None of the values below was calculated or measured; each is a machine-learned estimate of what the named method would yield. Some random noise has been added.

We report the ML-predicted DFT (r2SCAN) energy of segregation (dopant at the optimal interface site minus dopant in the semiconductor) for an extra oxygen atom between lattice sites at the interface of Ge(001) with an overlayer of CoSi2 (remark: an idealized interface) as -1.73 eV.
Here the binding energy for neutral pair from neutral constituents (positive means attraction) for the complex formed by tantalum at a substitutional site and copper in an interstitial position in diamond cubic Si is given by ML-predicted hybrid DFT (HSE06) as 2.52 eV.
The ML-predicted hybrid DFT (HSE06) result for the incremental interstitial binding energy of one fluorine atom in an interstitial position attached to a cluster of four B substituted next to a vacancy in diamond-cubic germanium (No. 227) (remark: all defects neutral) is 3.4 eV.
If ML-predicted hybrid DFT (HSE06) is used for the complex formed by a substitutional Nb impurity and a substitutional Pd impurity (Nb_Si–Pd_Si) in silicon-I, the resulting pair binding energy (positive = bound) for neutral defects is 2.0 eV.
For a layer of Mg(0001) on a substrate of ZrC(001) with an amount of hydrogen equivalent to 2/3 ML sandwiched between them (remark: not checked against measurements), ML-predicted DFT (r2SCAN) gives the relaxed work of adhesion as about 1.4 J/m2.
ML-predicted hybrid DFT (HSE06) predicts the trapping energy (energy released when the neutral cluster binds one more neutral interstitial) for the complex formed when sulfur at an interstitial site joins a cluster of three Ga substituted next to a vacancy in Ge to be 5.28 eV.
If you need the interfacial work of separation for In(101) in contact with Mo2C(111) across an interface containing nitrogen impurities at 9.2e14 cm⁻² (remark: not checked against measurements), ML-predicted DFT (r2SCAN) gives 1.09 J/m2.
Within the ML-predicted hybrid DFT (HSE06) approximation, the pair binding energy (> 0 is attractive) for neutral defects for an In–Sr defect pair (In_{Si}–Sr_{Ge}) in zinc-blende GeSi (F-43m, no. 216, ordered alloy) takes the value about 0.6 eV.
Property: best-site segregation energy (interface minus semiconductor interior); system: germanium on the Si sublattice where CrGe meets Si(111) (remark: an idealized interface); ML-predicted DFT (r2SCAN) value: -0.1 eV.
The value we adopt for the ML-predicted DFT (r2SCAN) solute segregation energy (energy with the dopant at its preferred interface site less that with it in the semiconductor) of platinum at an interstitial site at the plane of contact between ScZn12 (relaxed from COD 1527690) and Si(111) (remark: an idealized interface) is -2.2 eV.
Evaluating the relaxed adhesion energy (work per area to split the interface, minimized over which surface keeps the impurity) for an overlayer of Ru(0001) on C54-type TiSi2(010) with 8.6 nitrogen atoms per square nanometre at the buried interface (remark: not checked against measurements) with ML-predicted DFT (r2SCAN) gives 2.7 J/m2.
Q: What is the ML-predicted hybrid DFT (HSE06) binding energy (drop in energy from two distant neutral defects to one neutral pair) for a single oxygen adatom as a nearest neighbour of gallium on the Mo sublattice in monolayer MoSe2? A: about 1.23 eV.
